Formula & Space group & Method & Lowest plasma frequency [eV] \\
\hline
CaY5 & Amm2 & ML-r²SCAN & 1.3 \\